Ba7SrCu16O16 (I-42m)
functional: ML-r²SCAN
remark: without LO-TO splitting
highest zone-center phonon: 662 cm⁻¹